Estimated by a model fitted to DFT

Calculations on a nearest-neighbor pair of the Ga vacancy and Sb on the Ga site in wurtzite GaN with estimated HSE06 yield an energy released by the reaction Sb_Ga(+2) + v_Ga(-1) → Sb_Ga–v_Ga(+1) of 1.54 eV.

With ML-estimated HSE06, we obtain for the Si_Zr-Zn_Zr complex in monoclinic ZrO2 a fixed-charge binding energy for Si_Zr(+1) + Zn_Zr(+1) → Si_Zr–Zn_Zr(+2) of 0.65 eV.

Calculations on the first-neighbour pair formed by one Re atom in place of a host W atom and Mo substituting for W in 2H-WSe2 [P63/mmc] with ML-HSE06 yield a binding energy with the Fermi level at mid-gap of -0.16 eV.

With ML-estimated HSE06, we obtain for Ba replacing a Si atom paired with a Li_Si substitution in α-quartz SiO2 (remark: shallow levels aren't counted) a 0/-1 charge-state transition energy above the VBM of 2.36 eV.

Calculations on interstitial Sn atoms [+2] in bulk 2H-WS2 with estimated HSE06 yield a migration barrier of 1.48 eV.

With surrogate HSE06, we obtain for migration of interstitial N in SiC [F-43m] (3C, charge +2) a long-range migration barrier of 2.62 eV.

Calculations on Be on Al's site next to P on O's site in sapphire (Al2O3) with ML-HSE06 yield a binding energy of the -1 complex of 0.59 eV.

Calculations on a single Cu interstitial and the Cl_O substitutional defect side by side in bixbyite Y2O3 with ML-predicted HSE06 yield a neutral complex dissociation energy of 1.23 eV.

Calculations on the nearest-neighbour pair of an extra Cr atom between lattice sites and the P-on-Si substitution in silicon with ML-predicted HSE06 yield a binding energy of the pair in charge state +1 of 0.13 eV.

With ML-HSE06, we obtain for Se substituting for N as a nearest neighbour of the In-on-Al substitution in wurtzite AlN a binding energy for In_Al(0) + Se_N(+3) → In_Al–Se_N(+3) of 0.23 eV.

Calculations on interstitial H next to interstitial vanadium (V, which isn't a vacancy) in zinc-blende GaAs [F-43m] with surrogate HSE06 hybrid DFT yield a binding energy of the complex (positive means attraction) for (H_i-vanadium_i)⁺¹ formed from H_i⁺¹ + vanadium_i⁰ of 1.28 eV.

With ML-predicted HSE06, we obtain for Mg occupying one Ga site and the As_O substitutional defect side by side in β-Ga2O3 a binding energy of the complex formed via As_O(+3) + Mg_Ga(-1) → As_O–Mg_Ga(+2) of 1.58 eV.

With estimated HSE06, we obtain for an extra Cu atom between lattice sites as a nearest neighbour of the Cu_i defect in monoclinic HfO2 [P21/c] a binding energy in the neutral charge state of 1.31 eV.

Calculations on the 1NN complex of interstitial Cu with F at a site normally held by O in wurtzite ZnO with estimated HSE06 (remark: shallow levels aren't counted) yield a +3/+2 charge-state transition energy above the VBM of 0.36 eV.

With estimated HSE06, we obtain for a Si_Sc substitution beside La on the Sc site in bixbyite Sc2O3 a binding energy (attraction positive) for La_Sc(-2) + Si_Sc(-1) → La_Sc–Si_Sc(-3) of 0.5 eV.

Calculations on a Se_O substitution next to Ti substituting for La in rhombohedral LaAlO3 with estimated HSE06 (remark: shallow levels aren't counted) yield a CBM-referenced depth of ε(+1/0) of 2.07 eV.